Within ML-r²SCAN, Pm₂Tl₂VPd₆ in Pnma, orthorhombic (remark: 4f levels left out) is found to have an estimated Eg of 0.00 eV.

A Se monovacancy (V(Se)) in Mg₅Se₄O in Immm, orthorhombic was studied in ML-HSE06 (remark: further charges may be stable), where its (0/+) level relative to the valence band maximum equals 2.26 eV.

BrPbTi2Ga6 in Cm was studied in ML-r²SCAN, where its heat of formation equals -0.33 eV per atom.

Li₃Sc(SbO₃)₂ in P1, triclinic was studied in ML-HSE06, where its high-frequency dielectric constant ε∞ equals 3.96.